Output of a DFT surrogate for possibly hypothetical materials.

Calculations on W(110) in contact with baddeleyite-structured ZrO2(111) with ML-r2SCAN+rVV10 with HSE06 band edges yield an electron barrier of 1.3 eV.

With ML-r2SCAN+rVV10, we obtain for a neutral S vacancy in Ti19AsS36 (P-3m1) (S-rich) a formation energy of 1.3 eV.

With ML-r²SCAN, we obtain for the PdAs2/β-Ga2O3(100) metal-semiconductor junction an interface energy of 1.7 J/m².

Calculations on FeNi5Si (P4/mmm) with ML-r²SCAN yield a formation energy of -0.2 eV/atom.

With ML-HSE, we obtain for Rb2Mg2PdF10 (P1, triclinic) a predicted band gap of 4.0 eV.

With ML-r2SCAN+rVV10, we obtain for amorphous SiCaON (37.3 at.% Si, 3.2 at.% Ca, 22.6 at.% O and 36.9 at.% N) (remark: a learned potential made the glass) a density of 2.8 g/cm³.

With ML-r2SCAN with HSE06 band edges, we obtain for interstitial N in ScF3 (Pm-3m) (in the growth that favours it most) (remark: further charges may be stable) a formation energy with Fermi level in mid gap of 5.6 eV.

Calculations on Mg3SrO4 (Cmmm, orthorhombic) (calculated at 300 K) with ML-r²SCAN yield an isotopically pure lattice thermal conductivity of 5 W/(m K).